Rough figures, taken from calculations and perturbed at random

Crystal  Symmetry  Case  Method  Remark  Result
wurtzite ZnO  P63mc  Na on Zn's site next to S on O's site  approximate HSE06  Na_Zn–S_O(+5) can rearrange into a lower defect; the host may rearrange around Na_Zn–S_O(+5); Na_Zn–S_O(+5) may not be converged; a level of Na_Zn may be missing; the host may rearrange around S_O(+2)  binding energy Eb for (Na_Zn–S_O)^{5+} from Na_Zn^{-} + S_O^{2+} + 4 h⁺ (energy cost of separating the pair) 4.31 eV
monoclinic ZrO2  P21/c  Ge on Zr's site next to Mg on Zr's site  approximate HSE06  -  binding energy Eb for EF at midgap (energy cost of separating the pair) 0.08 eV
α-quartz GeO2  P3121  N on O's site next to interstitial H  approximate HSE06  -  binding energy Eb for neutral pair from neutral constituents (energy cost of separating the pair) 4.68 eV
beta-Si3N4  -  C_N-Ge_Si complex  approximate HSE06  -  binding energy Eb for neutral pair from neutral constituents (energy cost of separating the pair) -0.27 eV
zinc-blende ZnSe  F-43m, No. 216  V_Zn-V_Zn complex  approximate HSE06  v_Zn–v_Zn(0) can rearrange into a lower defect; the host may rearrange around v_Zn–v_Zn(0); v_Zn–v_Zn can rearrange into a lower defect; the host may rearrange around v_Zn(+1)  binding energy Eb for EF at the VBM (energy cost of separating the pair) 1.27 eV
monoclinic HfO2  -  In_Hf-Si_Hf complex  approximate HSE06  some electrons of In_Hf–Si_Hf(-3) may be the host's own; some electrons of Si_Hf(-2) may be the host's own  binding energy Eb for (In_Hf–Si_Hf)^{3-} from In_Hf^{-} + Si_Hf^{2-} (energy cost of separating the pair) -0.29 eV
beta-Ga2O3  C2/m, No. 12  C_O-C_O complex  approximate HSE06  -  binding energy Eb for (C_O–C_O)^{2-} from C_O^{-} + C_O^{-} (energy cost of separating the pair) 3.19 eV
c-Si  -  C_Si-Zn_Si complex  approximate HSE06  -  binding energy Eb for (C_Si–Zn_Si)^{0} from C_Si^{0} + Zn_Si^{0} (energy cost of separating the pair) 0.33 eV
α-quartz SiO2  -  As_Si-C_Si complex  approximate HSE06  -  binding energy Eb for (As_Si–C_Si)^{+} from As_Si^{+} + C_Si^{0} (energy cost of separating the pair) 0.53 eV
3C-SiC  F-43m  B on C's site next to a vacancy of Si  approximate HSE06  B_C–v_Si(+1) can rearrange into a lower defect; v_Si can rearrange into a lower defect  binding energy Eb for (B_C–V_Si)^{+} from B_C^{+} + V_Si^{0} (energy cost of separating the pair) 1.57 eV
B1 MgO  -  B_Mg-Na_Mg complex  approximate HSE06  -  binding energy Eb for (B_Mg–Na_Mg)^{-} from B_Mg^{0} + Na_Mg^{-} (energy cost of separating the pair) -0.16 eV
zinc-blende GaAs  F-43m  N on As's site next to interstitial H  approximate HSE06  the host may rearrange around N_As–H_i(-1)  binding energy Eb for (N_As–H_i)^{-} from N_As^{0} + H_i^{-} (energy cost of separating the pair) 1.24 eV
zinc-blende Si0.5Ge0.5  F-43m, No. 216  C_Si-H_i complex, atomically ordered alloy  approximate HSE06  C_Si–H_i(+1) can rearrange into a lower defect; C_Si–H_i can rearrange into a lower defect; C_Si(0) can rearrange into a lower defect  binding energy Eb for (C_Si–H_i)^{+} from C_Si^{0} + H_i^{+} (energy cost of separating the pair) 0.76 eV
alpha-SnO  -  Ga_Sn-V_O complex  approximate HSE06  -  binding energy Eb for neutral pair from neutral constituents (energy cost of separating the pair) 0.88 eV
alpha-Al2O3  -  Zn_Al-H_i complex  approximate HSE06  -  binding energy Eb for (Zn_Al–H_i)^{2+} from Zn_Al^{+} + H_i^{+} (energy cost of separating the pair) 0.31 eV
monoclinic ordered Hf0.5Zr0.5O2  Pc, No. 7  Ga_Hf-La_Hf complex, atomically ordered alloy  approximate HSE06  the host may rearrange around Ga_Hf–La_Hf(0)  binding energy Eb for neutral pair from neutral constituents (energy cost of separating the pair) 1.84 eV
monoclinic ZnGaInO4  P2/m, No. 10  N_O-N_O complex, atomically ordered alloy  approximate HSE06  -  binding energy Eb for (N_O–N_O)^{+} from N_O^{0} + N_O^{+} (energy cost of separating the pair) 1.7 eV
wurtzite AlN  P63mc  C on N's site next to Li on Al's site  approximate HSE06  C_N–Li_Al can rearrange into a lower defect  binding energy Eb for (C_N–Li_Al)^{-} from C_N^{0} + Li_Al^{-} (energy cost of separating the pair) 0.76 eV
α-GaN  -  Mn_Ga-F_i complex  approximate HSE06  Mn_Ga–F_i can rearrange into a lower defect; F_i can rearrange into a lower defect  binding energy Eb for (Mn_Ga–F_i)^{2-} from Mn_Ga^{-} + F_i^{-} (energy cost of separating the pair) -0.15 eV
molybdenite (MoS2)  P63/mmc, No. 194  Ta_Mo-V_Mo complex  approximate HSE06  -  binding energy Eb for (Ta_Mo–V_Mo)^{2-} from Ta_Mo^{-} + V_Mo^{-} (energy cost of separating the pair) 0.04 eV
cubic C  Fd-3m, No. 227  V_C-H_i complex  approximate HSE06  -  binding energy Eb for neutral pair from neutral constituents (energy cost of separating the pair) 5.71 eV
zinc-blende InP  -  S_P-Zn_In complex  approximate HSE06  -  binding energy Eb for neutral pair from neutral constituents (energy cost of separating the pair) 1.99 eV
3C-GaP  -  Zn_Ga-V_P complex  approximate HSE06  v_P can rearrange into a lower defect  binding energy Eb for EF at midgap (energy cost of separating the pair) 0.94 eV
bixbyite In2O3  Ia-3, No. 206  F_O-Hf_In complex  approximate HSE06  -  binding energy Eb for EF at midgap (energy cost of separating the pair) -0.16 eV
cubic ZnS  -  Cl_S-H_i complex  approximate HSE06  -  binding energy Eb for neutral pair from neutral constituents (energy cost of separating the pair) 2.74 eV
diamond-cubic Ge  Fd-3m, No. 227  Ga_Ge-N_Ge complex  approximate HSE06  -  binding energy Eb for EF at the VBM (energy cost of separating the pair) 0.77 eV
rhombohedral perovskite AlLaO3  -  Mg_Al-V_La complex  approximate HSE06  -  binding energy Eb for (Mg_Al–V_La)^{3-} from Mg_Al^{-} + V_La^{2-} (energy cost of separating the pair) 0.19 eV
hexagonal La2O3  P-3m1  vacancy of La next to interstitial H  approximate HSE06  the host may rearrange around v_La–H_i(0); the host may rearrange around v_La(0)  binding energy Eb for neutral pair from neutral constituents (energy cost of separating the pair) 5.58 eV
h-BN  P63/mmc  Mg on B's site next to a vacancy of N  approximate HSE06  -  binding energy Eb for (Mg_B–V_N)^{-} from Mg_B^{-} + V_N^{0} (energy cost of separating the pair) 3.37 eV
c-BAs  -  Be_B-V_As complex  approximate HSE06  Be_B–v_As(-1) can rearrange into a lower defect; Be_B–v_As can rearrange into a lower defect; v_As(-1) can rearrange into a lower defect  binding energy Eb for EF at the CBM (energy cost of separating the pair) 0.3 eV